Rough figures, taken from calculations and perturbed at random.

In the approximate r²SCAN description of vacancy-assisted diffusion of substitutional Cl on O sites in wurtzite beryllium monoxide (triply positive) (remark: The guest and the vacancy have formal charges of one sign, so they may repel, and be kept together only by the definition), the upper bound on the migration barrier (in all three dimensions) is about 2.67 eV.
The approximate r²SCAN energy relative to the main interface site (as an interstitial, in the interior of Si) for interstitial Cu at the Ge/Si(001) interface (at a coverage of 1.69 × 10¹⁴ atoms cm⁻²) (remark: another sort of site lies lower) is -0.04 eV.
When a pair made of Zr-site Sr and Zr-site Ta in baddeleyite (zirconium(IV) oxide) is treated with approximate HSE06, the binding energy (positive if they attract) (Sr_Zr(-2) + Ta_Zr(0) → Sr_Zr–Ta_Zr(-2)) is 0.11 eV.
In approximate r²SCAN, the segregation energy (from the interior of In0.5Ga0.5P) associated with substitutional Fe on the Ga or In site at the In0.5Ga0.5P/GaAs(001) heterointerface (at a coverage of 1.56 × 10¹⁴ atoms cm⁻²) is about 0.00 eV.
If you need the metastable transition level below conduction band (+2/+1) for a pair made of N-site F and Ga-site Si in wurtzite gallium mononitride (P63mc), approximate HSE06 gives 1.7 eV.
Question: For Pb in place of Ge or Si at the interface of Si0.5Ge0.5 on Si(110) (1.19×10¹⁴ per cm²) (remark: the alloy is an ordered stand-in), what is the segregation energy (from the interior of Si0.5Ge0.5) in approximate r²SCAN? Answer: 0.0 eV.
The entry for a Σ27(115) grain boundary in Cu with C in hole 1 and S for its roomy atom and its tight atom taken out records the approximate r²SCAN (Ansatz, relaxing) segregation energy per defect as -0.75 eV.
If you need the segregation energy (from the interior of In0.5Ga0.5P) for Cu as an interstitial at the interface of In0.5Al0.5P on In0.5Ga0.5P(001) (0.78×10¹⁴ per cm²), approximate r²SCAN gives -0.19 eV.
Estimated electron barrier from the lower sheet into the upper for a vertical WSi2N4/BiTeCl heterostructure of monolayers (remark: unreliable, as it has next to no gap) (approximate r²SCAN+rVV10 with HSE06 band edges): about 2.96 eV.
The electron barrier from the first layer into the second for the CdTe/MgTe heterojunction grown on CdTe(001), according to approximate HSE06 + spin-orbit coupling, is 1.1 eV.
Here the migration barrier (in all three dimensions) for interstitial Na diffusion in bixbyite yttrium sesquioxide (singly positive) is given by approximate r²SCAN as 1.05 eV.
For interstitial Na diffusion in polar orthorhombic hafnium(IV) oxide (singly positive) (remark: 2 of the search's elastic bands or relaxations gave no result, which could hide a lower path), we find the approximate r²SCAN migration barrier (along [0 0 1]) to be about 1.9 eV.
Evaluating the transition level above valence band (+1/0) for Ca on Ga's site next to Zr on Ga's site in beta-Ga2O3 (C2/m) with approximate PBE0 gives about 0.65 eV.
For the binding energy (positive if they attract) (Ca_Al(+1) + Ge_Al(+1) → Ca_Al–Ge_Al(+2)) for a pair made of Al-site Ca and Al-site Ge in alpha-aluminum(III) oxide (R-3c), the approximate r²SCAN value is -0.2 eV.
Approximate r²SCAN predicts the lowest energy found relative to the nearest pair (charge 0, 4.8 Å apart) for a pair made of O-site F and Hf-site Y in ferroelectric orthorhombic hafnium(IV) oxide to be 0.2 eV.
In the case of SrH2 (100) with a SrGeO3 (11-1) overlayer, the conduction offset (film less substrate) from approximate r²SCAN+rVV10 with HSE06 band edges is about -1.87 eV.
For a system consisting of P21/m TaS3(10-1) on P63mc CdS(11-20) (remark: this method failed a lab check: a barrier's change between two metals on one substrate), the approximate r²SCAN+rVV10 with HSE06 band edges electron barrier is about 0.7 eV.
For the transition level above valence band (+1/0) of a pair made of La-site Sr and an O monovacancy in A-lanthanum sesquioxide, approximate r²SCAN yields about 2.8 eV.
